Estimated by a model fitted to DFT

Compound	Functional	W_sep [J m-2]
MoN(10-10)/Zr3O(10-11) interface	ML-estimated r2SCAN+rVV10	3.9
W2B(001)/CrB4(101) interface	ML-estimated r2SCAN+rVV10	5.7
MgF2(100)/CsF(100) interface	ML-estimated r2SCAN+rVV10	0.3
TiSi(110)/Th(111) interface	ML-estimated r2SCAN+rVV10	2.5